Values estimated by a neural network (not first-principles results)

When Sr in the Ag matrix (T = 550 K) is calculated with ML-r2SCAN meta-GGA, the free energy of segregation to grain boundaries is -0.9 eV.
When Cd in the Cu matrix (T = 650 K) is calculated with ML-r2SCAN meta-GGA, the free energy of segregation to grain boundaries is -0.5 eV.
When Cd in the Ni matrix (T = 600 K) is calculated with ML-r2SCAN meta-GGA, the free energy of segregation to grain boundaries is -0.7 eV.
We ran ML-r2SCAN meta-GGA on Be in the Mo matrix (T = 550 K) and found that its free energy of segregation to grain boundaries is -1.4 eV.
When Hg in the Al matrix (T = 900 K) is calculated with ML-r2SCAN meta-GGA, the free energy of segregation to grain boundaries is -0.4 eV.
When Rh in Ru at 550 K is calculated with ML-r2SCAN meta-GGA, the free energy of segregation to grain boundaries is -0.2 eV.
When Ni in Ru at 850 K is calculated with ML-r2SCAN meta-GGA, the free energy of segregation to grain boundaries is -0.4 eV.
We ran ML-r2SCAN meta-GGA on Ga in hcp Co at 550 K and found that its free energy of segregation to grain boundaries is -0.2 eV.